Estimated by a model fitted to DFT

With ML-HSE06, we obtain for the Mn_Si-Y_Si pair in β-Si3N4 an energy lowering upon pairing, Mn_Si(+1) + Y_Si(-1) → Mn_Si–Y_Si(0) of 0.94 eV.
Calculations on a nearest-neighbor pair of sodium at a zinc site and sodium replacing a zinc atom in wurtzite ZnO with estimated HSE06 yield a binding energy of the pair in charge state -1 of -0.07 eV.
With ML-HSE06, we obtain for P on the Si site beside K substituting for C in 4H-SiC [P63mc] a binding energy for K_C(-2) + P_Si(+1) → K_C–P_Si(-1) of 2.27 eV.
Calculations on the nearest-neighbour pair of an extra Fe atom between lattice sites and the Ga-on-In substitution in c-In2O3 with ML-HSE06 yield a complex binding energy for total charge +2 of 0.48 eV.
With ML-estimated HSE06, we obtain for arsenic in place of one selenium atom next to rhenium replacing a tungsten atom in bulk 2H-WSe2 a binding energy of the 0 complex of 0.56 eV.
With estimated HSE06, we obtain for Ni substituting for Ga adjacent to a single K interstitial in wurtzite GaN a binding energy (positive if they attract) (between neutral defects) of 2.97 eV.
Calculations on the Cl_O-Ga_O pair in Cu2O [Pn-3m] with surrogate HSE06 yield a binding energy of the complex formed via Cl_O(+1) + Ga_O(+1) → Cl_O–Ga_O(+2) of 0.04 eV.
Calculations on As in place of one B atom next to interstitial Mn in zinc-blende BAs with surrogate HSE06 yield a binding energy for all-neutral constituents of 0.68 eV.
With ML-HSE06, we obtain for the nearest-neighbour configuration of an extra C atom between lattice sites and a vacant O site in α-quartz SiO2 a binding energy (positive if they attract) (v_O(0) + C_i(+1) → v_O–C_i(+1)) of 2.08 eV.
Calculations on a nearest-neighbor pair of a V_Hf vacancy and a Lu atom occupying a Hf site in monoclinic HfO2 with estimated HSE06 yield a reaction energy gain for Lu_Hf(-1) + v_Hf(+1) → Lu_Hf–v_Hf(0) of 0.6 eV.
With ML-estimated HSE06, we obtain for Si on Y's site next to interstitial Li in cubic Y2O3 [Ia-3] a stabilization energy of the pair in Si_Y(-2) + Li_i(-1) → Si_Y–Li_i(-3) of 1.44 eV.
Calculations on an In_Mo substitution next to a missing Mo atom in bulk 2H-MoS2 with ML-predicted HSE06 yield a defect-pair binding energy for In_Mo(-2) + v_Mo(-1) → In_Mo–v_Mo(-3) of 0.3 eV.
Calculations on the nearest-neighbour configuration of Zn substituting for Sn and the B-on-Sn substitution in cassiterite (SnO2) with estimated HSE06 yield a stabilization energy of the pair in B_Sn(0) + Zn_Sn(+1) → B_Sn–Zn_Sn(+1) of 1.35 eV.
With estimated HSE06, we obtain for a F interstitial paired with interstitial Na in Si-I a binding energy (positive if they attract) (between neutral defects) of 1.5 eV.
Calculations on the F_As-Te_As complex in zinc-blende AlAs [F-43m] with ML-HSE06 yield a fixed-charge binding energy (q = +3) of -0.41 eV.
With estimated HSE06, we obtain for Nb occupying one Al site immediately neighbouring P on the Al sublattice in wurtzite AlN a binding energy of the pair in charge state +3 of -0.74 eV.
Calculations on the O monovacancy directly beside B on the In sublattice in InGaZnO4 [P2/m] (an ordered alloy) with surrogate HSE06 yield a neutral binding energy of 0.29 eV.
With ML-predicted HSE06, we obtain for B on Si's site next to interstitial Cr in zinc-blende SiGe [F-43m] (an ordered alloy) an energy released by the reaction B_Si(-1) + Cr_i(+1) → B_Si–Cr_i(0) of 0.56 eV.
With ML-predicted HSE06, we obtain for the Fe-on-Zr substitution in the first coordination shell of one Cu atom in an interstitial position in baddeleyite (ZrO2) a charge-conserving binding energy for Fe_Zr(-1) + Cu_i(+2) → Fe_Zr–Cu_i(+1) of 1.09 eV.
Calculations on the first-neighbour pair formed by the Hf vacancy and one W atom in place of a host Zr atom in Hf0.5Zr0.5O2 in hafnia's polar orthorhombic form, with Hf and Zr in alternate (001) planes with ML-predicted HSE06 yield a binding energy (positive if they attract) (W_Zr(+2) + v_Hf(0) → W_Zr–v_Hf(+2)) of 0.23 eV.
Calculations on the Ca_Ga-V_Ga pair in monoclinic Ga2O3 with ML-HSE06 yield a binding energy of the pair in charge state 0 of 0.91 eV.
With ML-predicted HSE06, we obtain for the Al vacancy as a nearest neighbour of one Be atom in place of a host Al atom in α-Al2O3 a pair binding energy for a Fermi level at the conduction band's bottom of -1.15 eV.
With ML-HSE06, we obtain for Au at a site normally held by Ge next to Cl substituting for Ge in diamond-cubic Ge a charge-conserving binding energy for Au_Ge(-1) + Cl_Ge(0) → Au_Ge–Cl_Ge(-1) of 1.89 eV.
Calculations on tantalum in place of one germanium atom beside lanthanum at a germanium site in quartz-type GeO2 with estimated HSE06 yield an energy lowering upon pairing, La_Ge(+1) + Ta_Ge(+1) → La_Ge–Ta_Ge(+2) of 0.19 eV.